ML-r2SCAN predicts that largely disordered CrHf on amorphous Al2O3 with 2 O/nm² between them (remark: a learned potential made the glass) has an unrelaxed work of separation of 3.74 J/m2.

ML-r2SCAN gives a Pd3Zr gate on a-ZrO2 (remark: a learned potential made the glass) an unrelaxed work of separation of 2.08 J/m2.

ML-r2SCAN predicts that a Ru3V gate on a-HfSiO4 (remark: a learned potential made the glass) has an unrelaxed work of separation of 1.37 J/m2.

ML-r2SCAN predicts that crystalline Ta3AlN4 on amorphous ZrO2 (remark: a learned potential made the glass) has an unrelaxed work of separation of 2.29 J/m2.

ML-r2SCAN gives a crystalline TiNbC2 gate on a-ZrO2 (remark: a learned potential made the glass) an unrelaxed work of separation of 1.67 J/m2.

ML-r2SCAN predicts that a crystalline Ru3WC4 gate on a-ZrO2, interfacial oxygen 4.5 nm⁻² (remark: a learned potential made the glass) has an unrelaxed work of separation of 2.96 J/m2.

ML-r2SCAN predicts that crystalline Mo3ZrN4 on amorphous HfO2 with 2 O/nm² between them (remark: a learned potential made the glass) has an unrelaxed work of separation of 3.65 J/m2.

ML-r2SCAN gives a CaPt gate on a-HfO2, interfacial oxygen 4.5 nm⁻² (remark: a learned potential made the glass) an unrelaxed work of separation of 3.15 J/m2.

ML-r2SCAN gives a crystalline Hf3MoN4 gate on a-ZrO2, interfacial oxygen 7 nm⁻² (remark: a learned potential made the glass) an unrelaxed work of separation of 5.20 J/m2.

ML-r2SCAN predicts that a TaV gate on a-HfO2 (remark: a learned potential made the glass) has an unrelaxed work of separation of 3.52 J/m2.

ML-r2SCAN gives a BaTa gate on a-HfO2 (remark: a learned potential made the glass) an unrelaxed work of separation of 2.33 J/m2.

ML-r2SCAN gives a crystalline HfZr gate on a-Al2O3, interfacial oxygen 7 nm⁻² (remark: a learned potential made the glass) an unrelaxed work of separation of 2.36 J/m2.